Estimates, from a fitted model

# ML-estimated fundamental band gap [eV]; ML-estimated shear modulus [gigapascals]; ML-estimated bulk modulus [GPa]; ML-estimated volume per atom V₀ [Å³ per atom]; ML-estimated formation enthalpy [eV/atom]
hexagonal Br0.05B0.95N [P6_3/mmc] 5.70 78 78 9.69 -1.27
Fe6S7Tl2 0.88 17.4 36.1 20.5 -0.54
AgSm(GeS3)2 2.22 22.7 47.4 22.0 -0.91
monoclinic Ag4S6Sb2Zn [P2_1/c] 1.80 13.4 34.4 21.8 -0.32
Ca0.7Eu0.3Zn2Sb2 0.25 19.3 47.1 25.7 -0.55
Cl3O12Y 7.80 15.1 33.3 13.53 -0.65
Mo2O9SrTe 3.14 26.6 55 14.00 -2.09
CCdCl3H5N2 4.56 6.9 14.2 14.29 -0.56
O6PtSr2Zr 2.52 78 167 12.95 -2.73
F7H8N2Ta 6.30 11.9 20.8 9.03 -1.71
Ag3LiSe4Ti 1.71 11.7 35.6 24.1 -0.69
MgS0.05Se0.95 4.46 41.7 64 20.5 -1.53
Ga0.01Fe0.99SrO2 1.67 58 101 13.93 -2.31
cubic AgSb0.9As0.1Se2 [Fm-3m] 0.77 17.7 52 24.3 -0.20
Gd2NiPtO5 2.28 65 176 12.36 -2.50
B50C1.9N0.1 1.71 183 211 7.39 -0.09